compound & functional & remark & W$_{sep}$ [J/m^2] \\
\hline
bilayer PdS2 & ML-r²SCAN+rVV10 & this method failed a lab check & 0.400 \\
2L-Au$_{2}$WSe$_{4}$ & ML-r²SCAN+rVV10 & this method failed a lab check & 0.317 \\
2L-ThTe$_{2}$Br$_{2}$ & ML-r²SCAN+rVV10 & this method failed a lab check & 0.229 \\
2L-BiSBr & ML-r²SCAN+rVV10 & this method failed a lab check & 0.244 \\
2L-Zn$_{3}$In$_{2}$Se$_{6}$ & ML-r²SCAN+rVV10 & this method failed a lab check & 0.352 \\
2L-TiTeS & ML-r²SCAN+rVV10 & this method failed a lab check & 0.319 \\
bilayer Li2WSe4 & ML-r²SCAN+rVV10 & this method failed a lab check & 0.205 \\
2L-V$_{2}$Te$_{3}$ & ML-r²SCAN+rVV10 & this method failed a lab check & 0.343 \\
2L-CaBi$_{2}$O$_{4}$ & ML-r²SCAN+rVV10 & this method failed a lab check & 0.364 \\
bilayer V2PtSe6 & ML-r²SCAN+rVV10 & this method failed a lab check & 0.368 \\
2L-AuAgBr$_{4}$ & ML-r²SCAN+rVV10 & this method failed a lab check & 0.246 \\
2L-LaGeI & ML-r²SCAN+rVV10 & this method failed a lab check & 0.230 \\